Estimates, from a fitted model

# ML-estimated band gap energy [eV]; ML-estimated highest phonon frequency [cm^-1]; ML-estimated volume per atom [Å³]; ML-estimated melting point [K]
Ge0.11Ca0.9Se0.89Si0.1, 2.31 320 25.9 1700
Cu$_{1.96}$Hg$_{0.495}$Ba$_{0.495}$Sn$_{0.28}$Si$_{0.74}$Se$_{4}$, 1.50 440 23.6 1163
Mo$_{0.22}$W$_{0.78}$S$_{1.44}$Se$_{0.56}$, 1.89 450 18.43 1533
Mo2SI2, 1.39 460 27.2 1021
Cr$_{2}$Co$_{0.7}$Cu$_{0.3}$Se$_{4}$, 0.61 300 19.11 1282
Ba3Gd2P4O16, 6.69 1100 13.73 1707
Ag2 Ba3 F14 Ga2, 5.02 560 14.98 1019
LaBO2.7S0.3, 4.47 1400 13.86 1680